Approximate values from a learned model for real and hypothetical materials (not simulated directly).

With ML-r²SCAN, we obtain for Ga5As3S3 [Pmmm] a G-modulus of 30.4 GPa. With ML-r²SCAN, we obtain for In3Ga2Al3 [P63/mmc, No. 194] a G-modulus of 9.5 GPa.